According to ML-r2SCAN+rVV10 with HSE06 band edges, the interface between Au(111) and spinel-structured ZnGa₂O₄(001) has an n-type SBH of 1.74 eV.
At the ML-DFT (PBEsol) level, MgTi4Nb4B4N8 (space group P2/m) shows a bulk modulus B0 of 292 GPa.
According to ML-DFT (r2SCAN), the (111) surface of KCl (space group Fm-3m) has a VBM depth below vacuum of 6.45 eV.
At the ML-DFT (r2SCAN) level, amorphous La46Sb43Sc11 oxide (remark: a learned potential made the glass) shows a per-atom formation energy of -2.79 eV atom⁻¹.